Machine-learning estimates, not calculations

With ML-HSE06, we obtain for a Be–Ge defect pair (Be_In–Ge_In) in c-In₂O₃ a pairing energy for (Be_In-Ge_In) (q = 0) from Be_In (q = -1) + Ge_In (q = +1) (positive if bound) of 0.44 eV.
Calculations on a P–Na defect pair (P_Si–Naᵢ) in diamond cubic Si with ML-predicted HSE06 yield a pairing energy for neutral pair from neutral constituents (positive if bound) of 0.07 eV.
Calculations on a Ge–Li defect pair (Ge_Si–Liᵢ) in β-N₄Si₃ with surrogate HSE06 yield a pairing energy for Fermi level at the conduction band minimum (positive if bound) of 0.11 eV.
Calculations on N on B's site next to W on B's site in h-BN (space group P63/mmc) with estimated HSE06 yield a pairing energy for (N_B-W_B) (q = -1) from N_B (q = 0) + W_B (q = -1) (positive if bound) of 2.11 eV.
Calculations on a Li–Fe defect pair (Li_Ga–Feᵢ) in hexagonal GaN with surrogate HSE06 yield a pairing energy for (Li_Ga-Feᵢ) (q = 0) from Li_Ga (q = -1) + Feᵢ (q = +1) (positive if bound) of 2.89 eV.
With estimated HSE06, we obtain for C on W's site next to P on Se's site in 2H-WSe2 (space group P63/mmc) a pairing energy for (C_W-P_Se) (q = -1) from C_W (q = 0) + P_Se (q = -1) (positive if bound) of 0.31 eV.
With ML-predicted HSE06, we obtain for a Ge–Zn defect pair (Ge_Ga–Zn_Ga) in monoclinic Ga₂O₃ a pairing energy for Fermi level at the host's own trapped hole's level (positive if bound) of -0.19 eV.
With ML-estimated HSE06, we obtain for a pair made of P replacing O and interstitial vanadium in monoclinic O₂Zr a pairing energy for (P_O-vanadiumᵢ) (q = -1) from P_O (q = -1) + vanadiumᵢ (q = 0) (positive if bound) of 0.58 eV.
Calculations on a Pd–Ti defect pair (Pd_Ge–Ti_Ge) in Ge-I with ML-predicted HSE06 yield a pairing energy for (Pd_Ge-Ti_Ge) (q = +1) from Pd_Ge (q = +1) + Ti_Ge (q = 0) (positive if bound) of 0.37 eV.
With ML-estimated HSE06, we obtain for Nb on Al's site next to Sb on Al's site in wurtzite AlN (space group P63mc) a pairing energy for (Nb_Al-Sb_Al) (q = -2) from Nb_Al (q = -1) + Sb_Al (q = -1) (positive if bound) of 1.27 eV.
With surrogate HSE06, we obtain for Nb on Zn's site next to Zr on Zn's site in wurtzite ZnO (space group P63mc) a pairing energy for neutral pair from neutral constituents (positive if bound) of -0.34 eV.
Calculations on a Ca–Si defect pair (Ca_C–Si_C) in 4H-CSi with ML-estimated HSE06 yield a pairing energy for (Ca_C-Si_C) (q = -2) from Ca_C (q = -2) + Si_C (q = 0) (positive if bound) of -0.01 eV.